Rough figures, taken from calculations and perturbed at random.

Within approximate DFT-HSE06, the energy at the As site in bulk GaAs relative to the main interface site for P replacing As at the interface between AlAs and the GaAs(001) substrate (1.56×10¹⁴ per cm²) comes to 0.12 eV.
The approximate DFT-r2SCAN number for the energy with respect to the main interfacial site when replacing Ge in the germanium interior of S in place of Ge or Si at the interface of Ge on Si(111) (1.95×10¹⁴ per cm²) is about 0.48 eV.
For the energy at the Ga site in bulk GaAs relative to the main interface site of Fe in place of Al or Ga at the interface of Al0.25Ga0.75As on GaAs(001) (1.56×10¹⁴ per cm²), approximate DFT-r2SCAN yields -0.01 eV.
At the approximate DFT-r2SCAN level, the energy at the In site in bulk In0.5Ga0.5As relative to the main interface site for Mn_Al, Mn_Ga or Mn_In at the In0.5Al0.5As/In0.5Ga0.5As(001) interface (1.44×10¹⁴ per cm²) is about 0.1 eV.
For reference, the approximate DFT-HSE06 energy with respect to the main interfacial site when replacing Si in the silicon interior for an interfacial Al_Ge or Al_Si defect in the Si0.5Ge0.5/Si(111) heterostructure (1.95×10¹⁴ per cm²) (remark: the alloy is an ordered stand-in) is 0.3 eV.
For a system consisting of B in place of Al or Ga at the interface of Al0.25Ga0.75As on GaAs(001) (1.56×10¹⁴ per cm²), the approximate DFT-r2SCAN energy with respect to the main interfacial site when replacing gallium in the first atomic layer of GaAs is 0.05 eV.
Q: What is the approximate DFT-r2SCAN energy with respect to the main interfacial site when replacing Si in the silicon interior for S in place of Ge or Si at the interface of Si0.5Ge0.5 on Si(001) (1.69×10¹⁴ per cm²) (remark: the alloy is an ordered stand-in)? A: about 0.1 eV.
The approximate DFT-r2SCAN relative energy of an interstitial in the bulk of Al0.25Ga0.75As (main interface site as zero) for the fluorine interstitial at the interface between Al0.25Ga0.75As and the GaAs(001) substrate (1.56×10¹⁴ per cm²) is about 0.02 eV.
Approximate DFT-r2SCAN interstitial site energy in the bulk-like region of Si, referenced to the main interfacial site for Mg in place of Ge or Si at the interface of Ge on Si(110) (1.59×10¹⁴ per cm²): 1.0 eV.
Density functional theory with approximate DFT-r2SCAN puts the energy at the Ge site in bulk Si0.75Ge0.25 relative to the main interface site for Be substituting for Ge or Si at the Si/Si0.75Ge0.25(001) interface (1.66×10¹⁴ per cm²) (remark: the alloy is an ordered stand-in) at about 0.1 eV.
The approximate DFT-HSE06 value of the energy at the In site in bulk In0.5Al0.5As relative to the main interface site for germanium sitting on aluminum or indium sites where the In0.5Al0.5As layer meets the underlying InP(001) (1.43×10¹⁴ per cm²) is 0.01 eV.
Based on approximate DFT-HSE06, the relative energy of the interface interstitial (main interface site as zero) for interstitial Li at the Ge/Si0.25Ge0.75(001) interface (1.59×10¹⁴ per cm²) (remark: the alloy is an ordered stand-in) is estimated at -0.06 eV.
For the relative energy of an interstitial in the bulk of GaAs (main interface site as zero) of the fluorine interstitial at the interface between Al0.5Ga0.5As and the GaAs(001) substrate (1.56×10¹⁴ per cm²), approximate DFT-r2SCAN yields about 0.85 eV.
Evaluating the energy change on moving the impurity from the main interface site to a substitutional site in the third atomic layer of Si for substitutional P on Ge or Si sites at the Ge/Si(001) interface (1.69×10¹⁴ per cm²) with approximate DFT-r2SCAN gives 0.0 eV.
Within the approximate DFT-r2SCAN approximation, the E(Ge site, 2nd Si0.25Ge0.75 atomic layer) − E(main interface site) for Pb in place of Ge or Si at the interface of Ge on Si0.25Ge0.75(001) (1.59×10¹⁴ per cm²) (remark: the alloy is an ordered stand-in) takes the value 0.00 eV.
Note on S replacing As at the interface between In0.25Ga0.75As and the GaAs(001) substrate (1.56×10¹⁴ per cm²): energy at the As site in bulk GaAs relative to the main interface site with approximate DFT-HSE06 is about 0.17 eV.
